Estimates from a network trained on simulations for real and hypothetical materials (not calculations)

We ran ML-r²SCAN on Mn3Al2 in Fd-3m and found that its vibrational free energy (200 K) is 25.7 meV/atom.
We ran ML-r²SCAN on tetragonal Ag2AuS4Sn in I-42m and found that its vibrational free energy (200 K) is -5.3 meV/atom.